Rough figures, taken from calculations and perturbed at random

We ran approximate HSE06 on a complex of B substituting for Ga and S replacing a N atom in wurtzite GaN and found that its neutral-state association energy is 0.2 eV. We ran approximate HSE06 on Sr in place of one Hf atom beside Mg replacing a Hf atom in monoclinic HfO2 (P21/c) (remark: Mg_Hf–Sr_Hf(-4) may not be converged) and found that its Fermi-level-dependent binding energy at the conduction band's bottom is -0.57 eV. When Sc replacing a Si atom beside Al at a Si site in 4H-SiC is calculated with approximate HSE06, the binding energy (positive if they attract) (Al_Si(-1) + Sc_Si(0) → Al_Si–Sc_Si(-1)) is 0.04 eV.